We used a machine-learned model to estimate what the named method would give for every value below; these are not calculations or measurements. Some random noise has been added.

Method: ML-predicted HSE; property: pair binding energy (neutral pair from neutral constituents, energy cost of separating the pair); structure: a defect pair of a bromine-for-carbon substitution and a platinum-for-silicon substitution in zinc-blende SiC; value: 2.75 eV.
For a pair made of a gallium vacancy and an indium dopant on a gallium site in zinc-blende gallium monophosphide (F4̄3m, No. 216), we find the ML-predicted HSE binding energy E_b (neutral pair from neutral constituents, positive means attraction) to be about 0.0 eV.
Density functional theory with ML-predicted r²SCAN+rVV10 puts the impurity-modified work of separation for Ni(111) on Y2SiO5(-111) (X2 oxyorthosilicate type) with an amount of Mg equivalent to 1/2 ML between them (remark: this method failed a lab check: a work of adhesion's change between two substrates) at 1.43 J/m².
For the work of separation (relaxed, with the impurity staying on whichever surface gives the lower energy) for Ga(010) on NaF(001) (rock salt type) with 7.7 atoms/nm² of S between them (remark: not checked against measurements), the ML-predicted r²SCAN value is 0.2 J/m².
System: interstitial S next to interstitial Ta in 3C-SiC (F-43m); functional: ML-predicted HSE; binding energy E_b (positive if bound) for neutral defects: about 2.48 eV.
System: a layer of Nb(110) on a substrate of ZrO2(100) (polar orthorhombic hafnia structure) with P at an areal density of 3.9 nm^-2 sandwiched between them (remark: not checked against measurements); functional: ML-predicted r²SCAN; relaxed work of separation (impurity left on the energetically preferred surface): 1.62 J/m².
Density functional theory with ML-predicted r²SCAN puts the dopant segregation energy for an extra Mo atom between lattice sites in the interfacial region of amorphous Hf2La2O7/Si(100) (remark: an idealized interface; a learned potential made the glass) at about 0.7 eV.
The ML-predicted HSE number for the total vacancy-dopant binding energy of a dopant-vacancy complex of composition As3TeV in α-germanium (remark: all defects neutral) is about 6.69 eV.
ML-predicted r²SCAN | the H_i defect at the plane of contact between NiSi2 and Ge(111) (remark: an idealized interface) | segregation energy (minimum dopant energy over interface sites minus its energy within the semiconductor) | -1.1 eV
Note on α-germanium containing a single Cu interstitial attached to a vacant site bordered by one Be in substitutional positions: neutral-interstitial binding energy with ML-predicted HSE is about 3.5 eV.
The entry for an interstitial Ni atom at the interface of Si(100) with an overlayer of Ir (fcc) (remark: an idealized interface) records the ML-predicted r²SCAN interfacial segregation energy as -1.60 eV.
This section concerns a vacancy with one Bi and one Te on neighbouring lattice sites in diamond cubic silicon (Fd-3m), whose total binding energy (fully separated minus clustered, neutral charge states throughout) in ML-predicted HSE is 5.3 eV.
